Estimated by a model fitted to DFT

TiSi(001) on top of NiGe(001) / ML-estimated r2SCAN+rVV10 / work of interfacial separation: 2.43 J/m2
OsP2(010) on top of ZnGa2O4(111) / ML-estimated r2SCAN+rVV10 / work of interfacial separation: 1.89 J/m2
In(101) on an α-cristobalite-type SiO2(111) substrate / ML-estimated r2SCAN+rVV10 (remark: this method failed a lab check: a work of adhesion's change between two substrates) / work of separation (WoS): 0.53 J/m2
In(110) on top of Cu(110) / ML-estimated r2SCAN+rVV10 / work of interfacial separation: 2.22 J/m2
Rh(100) on top of PtSi(011) / ML-estimated r2SCAN+rVV10 / work of interfacial separation: 4.2 J/m2
Ccce AuSn4(110) on Cc Cu2SiSe3(010) / ML-estimated r2SCAN+rVV10 (remark: this method failed a lab check: work of separation) / work of interfacial separation: 0.67 J/m2
Nb3Te(110) on top of Rb2S(110) / ML-estimated r2SCAN+rVV10 (remark: this method failed a lab check: work of separation) / work of interfacial separation: 1.32 J/m2
TiAlN2(110) [rock salt (100)] on top of KGa3(112) / ML-estimated r2SCAN+rVV10 (remark: this method failed a lab check: work of separation) / work of interfacial separation: 1.04 J/m2
F-43m AlAs(110) on I-4 ZnIn2Se4(100) / ML-estimated r2SCAN+rVV10 / work of interfacial separation: 0.62 J/m2
Cu3Ge(100) on top of SrAgP(0001) / ML-estimated r2SCAN+rVV10 (remark: this method failed a lab check: work of separation) / work of interfacial separation: 1.06 J/m2
Ta(110) on a MoSi2(101) substrate / ML-estimated r2SCAN+rVV10 (remark: this method has passed no lab check, and failed one on pairs that react) / work of separation (WoS): 4.37 J/m2
CuGaSe2(110) on top of RbSmSe2(10-11) / ML-estimated r2SCAN+rVV10 / work of interfacial separation: 0.36 J/m2
In(001) on top of Y2C3(100) / ML-estimated r2SCAN+rVV10 / work of interfacial separation: 1.64 J/m2
Pnnm Ti2Se(100) on Im-3m W(100) / ML-estimated r2SCAN+rVV10 / work of interfacial separation: 4.45 J/m2
ThGe(100) on top of InI(001) / ML-estimated r2SCAN+rVV10 (remark: this method failed a lab check: work of separation) / work of interfacial separation: 0.69 J/m2
NbIr3(100) on top of Nb3Te4(10-10) / ML-estimated r2SCAN+rVV10 / work of interfacial separation: 2.61 J/m2
P63/mmc Ta2GaC(0001) on P-6m2 InSe(0001) / ML-estimated r2SCAN+rVV10 (remark: this method failed a lab check: work of separation) / work of interfacial separation: 1.88 J/m2
Cu3Al(100) on top of Rb2Te(111) / ML-estimated r2SCAN+rVV10 (remark: this method failed a lab check: work of separation) / work of interfacial separation: 0.46 J/m2
MgTe2(110) on top of CaO(100) / ML-estimated r2SCAN+rVV10 / work of interfacial separation: 0.42 J/m2
LaSeF(10-10) on top of RbH(100) / ML-estimated r2SCAN+rVV10 / work of interfacial separation: 0.53 J/m2
R-3m LaCuO2(01-12) on P63/mmc InGaO3(11-20) / ML-estimated r2SCAN+rVV10 / work of interfacial separation: 1.44 J/m2
P21/c As2S3(010) on Immm CsO(010) / ML-estimated r2SCAN+rVV10 / work of interfacial separation: 0.42 J/m2
TiC(100) on top of hexagonal Co(0001) / ML-estimated r2SCAN+rVV10 / work of interfacial separation: 3.56 J/m2
SrPd2(100) on top of ZrB2(11-20) / ML-estimated r2SCAN+rVV10 / work of interfacial separation: 3.04 J/m2
TiN(100) on top of Li(111) / ML-estimated r2SCAN+rVV10 / work of interfacial separation: 1.36 J/m2
TiS3(001) on top of CaPtF6(01-12) / ML-estimated r2SCAN+rVV10 / work of interfacial separation: 0.25 J/m2
P4/mmm Sr2Nb5O9(001) on Fm-3m Pt(100) / ML-estimated r2SCAN+rVV10 / work of interfacial separation: 2.37 J/m2
SrHfO3(010) on top of ZnIn2Se4(100) / ML-estimated r2SCAN+rVV10 / work of interfacial separation: 0.39 J/m2
Cd(0001) on top of TaNi2(110) / ML-estimated r2SCAN+rVV10 / work of interfacial separation: 2.47 J/m2
Si(111) on top of Ag3AsS3(11-20) / ML-estimated r2SCAN+rVV10 / work of interfacial separation: 1.84 J/m2
K2Te(110) on top of orthorhombic SrZrO3(001) / ML-estimated r2SCAN+rVV10 / work of interfacial separation: 0.72 J/m2
Y2BiO2(001) on top of cubic LaAlO3(110) / ML-estimated r2SCAN+rVV10 (remark: this method failed a lab check: work of separation) / work of interfacial separation: 1.68 J/m2